W71Zr17Cu12 glass
functional: ML-r2SCAN meta-GGA
remark: a learned potential made the glass
formation energy E_f: 0.36 eV/atom

Co72P19Fe9 glass
functional: ML-r2SCAN meta-GGA
remark: a learned potential made the glass
formation energy E_f: -0.11 eV/atom

amorphous Zr56Fe27Nb17 oxide
functional: ML-r2SCAN+rVV10
remark: a learned potential made the glass
formation energy E_f: -3.18 eV/atom

Si0.72B0.15Al0.13O0.491N0.912 glass
functional: ML-r2SCAN+rVV10
remark: a learned potential made the glass
formation energy E_f: -1.64 eV/atom

76.6SiO2-17WO3-6.4Ta2O5 glass (mol%)
functional: ML-r2SCAN+rVV10
remark: a learned potential made the glass
formation energy E_f: -2.80 eV/atom

Pb13Sb6Te41S40 glass
functional: ML-r2SCAN+rVV10
remark: a learned potential made the glass
formation energy E_f: -0.04 eV/atom

41Nb2O5-40Y2O3-19Li2O glass (mol%)
functional: ML-r2SCAN+rVV10
remark: a learned potential made the glass
formation energy E_f: -3.25 eV/atom

La0.59Si0.41O1.077N0.419 glass
functional: ML-r2SCAN+rVV10
remark: a learned potential made the glass
formation energy E_f: -2.92 eV/atom

amorphous Si70Al22Hf8 oxynitride with 20% N
functional: ML-r2SCAN+rVV10
remark: a learned potential made the glass
formation energy E_f: -2.63 eV/atom

Si42N31H27 glass (ρ = 2.522 g/cm³)
functional: ML-r2SCAN+rVV10
remark: a learned potential made the glass
formation energy E_f: -0.50 eV/atom

amorphous Zr50Ti38P7K5 oxide
functional: ML-r2SCAN+rVV10
remark: a learned potential made the glass
formation energy E_f: -3.42 eV/atom

amorphous Ti59Al41 oxide
functional: ML-r2SCAN+rVV10
remark: a learned potential made the glass
formation energy E_f: -3.26 eV/atom

amorphous La36H26C17Co21 at 1.886 g/cm³
functional: ML-r2SCAN+rVV10
remark: a learned potential made the glass
formation energy E_f: -0.27 eV/atom

Ge50H31Zn13N6 glass (ρ = 2.209 g/cm³)
functional: ML-r2SCAN+rVV10
remark: a learned potential made the glass
formation energy E_f: 0.16 eV/atom

Al0.96Mg0.04O0.592N0.592 glass
functional: ML-r2SCAN+rVV10
remark: a learned potential made the glass
formation energy E_f: -2.22 eV/atom

64.7B2O3-31.9MgO-3.4Nb2O5 glass (mol%)
functional: ML-r2SCAN+rVV10
remark: a learned potential made the glass
formation energy E_f: -2.62 eV/atom